Estimated by a model fitted to DFT

With surrogate HSE06, we obtain for a single Li atom replacing Ga adjacent to a single Y atom replacing Ga in α-GaN a pair binding energy (Li_Ga(-1) + Y_Ga(0) → Li_Ga–Y_Ga(-1)) of 0.24 eV.
With ML-HSE06, we obtain for Zr occupying one In site with substitutional Nb on the In site as its nearest neighbour in bixbyite In2O3 in Ia-3 a neutral binding energy of -0.56 eV.
Calculations on the In_B-Ni_i complex in hexagonal BN with ML-estimated HSE06 yield a charge-conserving binding energy for In_B(-1) + Ni_i(0) → In_B–Ni_i(-1) of 1.5 eV.
With surrogate r2SCAN, we obtain for mobile interstitial Zr with charge +2 in SiGe (ordered zinc-blende) a long-range migration barrier of 1.98 eV.
Calculations on the 1NN complex of H at an interstitial site with one In atom in place of a host Be atom in wurtzite BeO with estimated HSE06 (remark: shallow levels aren't counted) yield a (+2/0) level measured from the valence band maximum of 4.12 eV.
With surrogate HSE06, we obtain for Cl on O's site next to Zr on La's site in hexagonal La2O3 in P-3m1 (remark: shallow levels aren't counted) a ε(+4/+2) referenced to the valence band edge of 0.53 eV.
With ML-estimated HSE06, we obtain for a nearest-neighbor pair of a nitrogen interstitial and sulfur on the germanium site in germanium a binding energy (positive if they attract) (Fermi level at the conduction band's bottom) of 1.22 eV.
Calculations on the 0 state of interstitial Ta atoms in Si2N2O (orthorhombic) with surrogate r2SCAN yield a migration energy of 0.95 eV.
Calculations on Fe_Zr bound to a nearest-neighbour Zr vacancy in charge state 0 in tetragonal ZrO2 with ML-predicted r2SCAN yield a migration energy of 3.28 eV.
With estimated HSE06, we obtain for a complex of an As_O substitution and substitutional Mo on the Ge sublattice in rutile GeO2 in P42/mnm (remark: shallow levels aren't counted) a thermodynamic charge transition level (+2/+1) from the valence band of 1.28 eV.
With ML-estimated DFT-r2SCAN, we obtain for migration of the vanadium interstitial in zircon-type hafnium(IV) silicate in I4_1/amd (q = +5) a migration barrier of 1.05 eV.
Calculations on migration of interstitial nickel in Y3Al5O12 in Ia-3d (garnet, charge +3) with estimated r2SCAN yield a rate-limiting migration barrier of 0.93 eV.
Calculations on vacancy-assisted Li on Ti sites (with V_Ti) in TiC in Fm-3m (rock-salt) with ML-predicted r2SCAN yield an energy barrier for diffusion (excluding formation) of 4.46 eV.
With surrogate HSE06, we obtain for one Cr atom in an interstitial position with Pd on the Si sublattice as its nearest neighbour in c-Si a binding energy (positive if they attract) (Pd_Si(0) + Cr_i(+1) → Pd_Si–Cr_i(+1)) of 0.86 eV.
Calculations on a Li_i interstitial beside a Be_i interstitial in cubic diamond (C) with surrogate HSE06 yield a neutral binding energy of 1.83 eV.
Calculations on mobile interstitial Li, q = +1 in zinc-blende ZnS with ML-predicted r2SCAN yield a migration energy of 0.58 eV.